Machine-learning estimates, not calculations

## cubic Na(111) on TaN(11-20) (P-6m2)
estimated r²SCAN+rVV10 results
ideal work of separation: 1.62 J/m2

## Pnma ZrPtGe(100) on I4/mmm Pt2Si(100)
estimated r²SCAN+rVV10 results
ideal work of separation: 3.86 J/m2

## cubic K(110) on hexagonal AlTi4N3(0001)
estimated r²SCAN+rVV10 results
ideal work of separation: 1.07 J/m2

## orthorhombic RuP2(001) on 4H SiC(10-10)
estimated r²SCAN+rVV10 results
ideal work of separation: 3.36 J/m2

## Mg(0001)/Si-ended La2SiO5(010) (X1 oxyorthosilicate type)
estimated r²SCAN+rVV10 results
remark: this method failed a lab check: a work of adhesion's change between two substrates
ideal work of separation: 0.73 J/m2

## cubic TbZn(111) on trigonal AlAsO4(0001)
estimated r²SCAN+rVV10 results
remark: this method failed a lab check: work of separation
ideal work of separation: 3.57 J/m2

## P-3m1 SiTe2(0001) on Pnma SrZnO2(001)
estimated r²SCAN+rVV10 results
remark: this method failed a lab check: work of separation
ideal work of separation: 0.56 J/m2

## cubic SrO(100) on tetragonal Cu2ZnGeSe4(001)
estimated r²SCAN+rVV10 results
ideal work of separation: 0.73 J/m2

## P63/mmc CuS(0001) on C2/c Y2GeO5(20-1)
estimated r²SCAN+rVV10 results
remark: this method failed a lab check: work of separation
ideal work of separation: 0.73 J/m2

## Fm-3m InTe(111) on P6222 NbGe2(0001)
estimated r²SCAN+rVV10 results
ideal work of separation: 1.49 J/m2

## orthorhombic SiS2(010) on monoclinic Pb2O3(10-1)
estimated r²SCAN+rVV10 results
ideal work of separation: 0.26 J/m2

## hexagonal Cr2AlC(0001) on orthorhombic Co2Si(100)
estimated r²SCAN+rVV10 results
ideal work of separation: 5.2 J/m2

## cubic ZrN(100) on cubic Bi12GeO20(100)
estimated r²SCAN+rVV10 results
remark: this method failed a lab check: work of separation
ideal work of separation: 2.07 J/m2

## cubic VRh3(100) on rhombohedral Bi(0001)
estimated r²SCAN+rVV10 results
ideal work of separation: 2.45 J/m2

## cubic Bi2Ir2O7(111) on cubic Rb2O(111)
estimated r²SCAN+rVV10 results
remark: this method failed a lab check: work of separation
ideal work of separation: 0.81 J/m2

## Pmmn CuTe(001) on P3121 BaZnO2(10-10)
estimated r²SCAN+rVV10 results
remark: this method failed a lab check: work of separation
ideal work of separation: 0.35 J/m2

## I41/amd YSi2(001) on I4/mmm Gd2BiO2(103)
estimated r²SCAN+rVV10 results
ideal work of separation: 1.21 J/m2

## hexagonal Co(10-10) on orthorhombic OsP2(010)
estimated r²SCAN+rVV10 results
remark: this method failed a lab check: work of separation
ideal work of separation: 3.37 J/m2

## 4H SiC(0001)B on P63mc AlN(0001)B
estimated r²SCAN+rVV10 results
ideal work of separation: 3.69 J/m2

## Al3Sc(111)/MgF2(100) (rutile type)
estimated r²SCAN+rVV10 results
remark: this method failed a lab check: a work of adhesion's change between two substrates
ideal work of separation: 0.33 J/m2

## orthorhombic SrZrO3(010) on tetragonal BiOF(001)
estimated r²SCAN+rVV10 results
ideal work of separation: 0.87 J/m2

## hexagonal CuAlO2(10-10) on orthorhombic BaMgF4(010)
estimated r²SCAN+rVV10 results
ideal work of separation: 0.41 J/m2

## tetragonal Pd4S(100) on hexagonal NiSb(10-10)
estimated r²SCAN+rVV10 results
ideal work of separation: 2.78 J/m2

## orthorhombic Pt3Ge2(100) on cubic SrCl2(110)
estimated r²SCAN+rVV10 results
remark: this method failed a lab check: work of separation
ideal work of separation: 0.73 J/m2